Surrogate-model predictions

cubic VH$_{2}$(110)/cubic Na(110) junction by ML-predicted r2SCAN+rVV10 => work per unit area to separate the interface into two free surfaces 0.87 J/m²
cubic AlP(110)/orthorhombic InI(001) junction by ML-predicted r2SCAN+rVV10 => work per unit area to separate the interface into two free surfaces 0.55 J/m²
cubic ScSb(100)/hexagonal NbGe$_{2}$(0001) junction by ML-predicted r2SCAN+rVV10 => work per unit area to separate the interface into two free surfaces 1.87 J/m²
tetragonal CuBS$_{2}$(110)/orthorhombic InI(111) junction by ML-predicted r2SCAN+rVV10 => work per unit area to separate the interface into two free surfaces 0.27 J/m²
tetragonal PaAs$_{2}$(001)/rhombohedral NaYS$_{2}$(0001) junction by ML-predicted r2SCAN+rVV10 (remark: this method failed a lab check: work of separation) => work per unit area to separate the interface into two free surfaces 0.29 J/m²
orthorhombic CsCuO(010)/cubic KHgF$_{3}$(110) junction by ML-predicted r2SCAN+rVV10 => work per unit area to separate the interface into two free surfaces 0.69 J/m²
La(001) on RuB2(210) (ruthenium diboride structure) by ML-predicted r2SCAN+rVV10 (remark: this method has passed no lab check, and failed one on pairs that react) => reversible work per unit area to separate the interface into two free surfaces 3.07 J/m²
hexagonal Ta$_{2}$AlC(0001)/cubic PrN(100) junction by ML-predicted r2SCAN+rVV10 (remark: this method failed a lab check: work of separation) => work per unit area to separate the interface into two free surfaces 2.59 J/m²